Surrogate-model predictions

monoclinic HfO2 (P21/c), C on the Hf sublattice and B at a site normally held by Hf side by side by ML-estimated HSE06 → binding energy (positive if they attract) (B_Hf(-2) + C_Hf(-2) → B_Hf–C_Hf(-4)) 0.82 eV
C-type Y2O3, substitutional Mg on the Y site adjacent to substitutional K on the Y site by ML-predicted HSE06 → reaction energy gain for K_Y(-1) + Mg_Y(-1) → K_Y–Mg_Y(-2) 0.6 eV
zinc-blende GaAs, first-neighbour pair formed by the Te_As substitutional defect and C at an interstitial site by ML-HSE06 → charge-conserving binding energy for Te_As(+1) + C_i(0) → Te_As–C_i(+1) 0.24 eV
bulk hexagonal BN, complex of Zn on the B sublattice and Si at a site normally held by B at nearest-neighbour separation by ML-estimated HSE06 → complex binding energy with E_F at mid-gap 1.26 eV
wurtzite AlN, Mo on Al's site next to Sn on Al's site by ML-HSE06 → binding energy (positive if they attract) (Mo_Al(+1) + Sn_Al(+1) → Mo_Al–Sn_Al(+2)) -0.43 eV
wurtzite GaN (P63mc), Al in place of one Ga atom next to a Mn_i interstitial by ML-estimated HSE06 → binding energy (positive if they attract) (Al_Ga(0) + Mn_i(+1) → Al_Ga–Mn_i(+1)) 0.08 eV
zinc-blende ZnS, vacancy left by a missing Zn atom next to a single F atom replacing S by surrogate HSE06 → association energy for F_S(+1) + v_Zn(0) → F_S–v_Zn(+1) 1.1 eV
alpha-quartz SiO2 (P3221), As_Si-Li_i complex by ML-predicted HSE06 → binding energy (positive if they attract) (As_Si(+1) + Li_i(+1) → As_Si–Li_i(+2)) -1.31 eV
InGaZnO4 (P2/m), B in place of one Zn atom paired with W substituting for Ga, an ordered alloy by ML-predicted HSE06 → neutral complex dissociation energy -0.05 eV
bulk 2H-MoS2, interstitial Cr directly beside substitutional As on the Mo site by estimated HSE06 → binding energy (positive if they attract) (As_Mo(-1) + Cr_i(+1) → As_Mo–Cr_i(0)) 0.88 eV
4H-SiC, complex of As at a C site and a Sb atom occupying a C site by estimated HSE06 → binding energy for E_F pinned at the valence band's top -0.65 eV
baddeleyite (ZrO2), P replacing an O atom next to a W atom occupying a Zr site by surrogate HSE06 → binding energy (positive if they attract) (P_O(+3) + W_Zr(+2) → P_O–W_Zr(+5)) -0.43 eV
α-Ge, Be on Ge's site next to interstitial Co by surrogate HSE06 → neutral complex dissociation energy 1.57 eV
bixbyite In2O3, N on O's site next to Ni on In's site by estimated HSE06 → binding energy (positive if they attract) (N_O(+3) + Ni_In(-1) → N_O–Ni_In(+2)) 2.55 eV
hafnon, HfSiO4, Na_Si-V_Hf complex by ML-estimated HSE06 → binding energy evaluated at the conduction band's bottom -2.14 eV
2H-WSe2 (P63/mmc), N_Se-Te_Se pair by ML-HSE06 → binding energy (positive if they attract) (Fermi level at the valence band's top) 0.11 eV